Rough figures, taken from calculations and perturbed at random.

The value we adopt for the approximate LDA (VASP, mesh ang: 32) segregation energy per defect of the cobalt Σ11(113) boundary hosting carbon in interstitial void no. 1 is 0.09 eV.
The short answer is that the approximate r2SCAN+rVV10 with HSE06 band edges conduction band lineup (Cu2WS4 measured from InSe) for the copper tungsten sulfide/indium monoselenide vdW heterojunction is 0.86 eV.
Modelling Ga on Al's site next to Li on Al's site in wurtzite AlN (P63mc) with approximate hybrid DFT (HSE06), one finds that the binding energy of the complex (positive = bound) for neutral defects is about 0.08 eV.
According to approximate hybrid DFT (HSE06), the migration barrier along [0 1 0] for migration of the Ge_{Ga}–V_{Ga} pair in β-Ga2O3 (-2 charge state) equals about 2.9 eV.
The approximate hybrid DFT (HSE06) value of the binding energy of the complex (positive = bound) for (N_{O}–Na_{Cu})× from N_{O}× + Na_{Cu}× for N on O's site next to Na on Cu's site in Cu2O (Pn-3m) is -0.28 eV.
Within the approximate r2SCAN+rVV10 with HSE06 band edges approximation, the conduction band lineup (CH measured from In2Se3-tet) for the CH/In2Se3-tet vdW heterojunction takes the value 3.1 eV.
In this work, the dopant energy at the interface relative to that in bulk Si0.75Ge0.25 for interstitial O at the Si/Si0.75Ge0.25(001) interface (0.83×10¹⁴ per cm²) (remark: the alloy is an ordered stand-in; a nearly equal site gives another shift) at the approximate DFT (r2SCAN) level is 0.0 eV.
If approximate PBE0 is used for C_{O} in monoclinic HfO2, the resulting transition level ε(4+/3+) measured from the VBM is 2.82 eV.
If approximate DFT (r2SCAN) is used for migration of the Co_{Ni}–V_{Ni} pair in orthorhombic NiSi, the resulting migration barrier along [0 1 0] is about 2.36 eV.
The approximate hybrid DFT (HSE06) prediction for the binding energy of the complex (positive = bound) for neutral defects of the Mg_{Zn}-Zn_{i} associate in B4 ZnO (remark: Mg_Zn–Zn_i(+2) has rearranged away from the named sites) is about 0.77 eV.
For a system consisting of the Bi_{Si}-F_{i} associate in c-Si, the approximate hybrid DFT (HSE06) binding energy of the complex (positive = bound) for neutral defects is about 1.1 eV.
Going by approximate hybrid DFT (HSE06), the binding energy of the complex (positive = bound) for neutral defects for the O_{C}-P_{Si} associate in 4H-SiC (P63mc, #186) should be about 1.71 eV.
In approximate DFT (r2SCAN), the energy of the highest saddle point for an impurity jump associated with migration of the F_{O}–V_{O} pair in corundum Al2O3 (+3 charge state) (remark: The guest and the vacancy have formal charges of one sign, so they may repel, and be kept together only by the definition) is about 1.3 eV.
For the binding energy of the complex (positive = bound) for E_F at the CBM of the Ti_{Hf}-O_{i} associate in polar orthorhombic HfO2 (Pca21, #29) (remark: Ti_Hf–O_i(-6) may not be converged), approximate hybrid DFT (HSE06) yields about -0.1 eV.
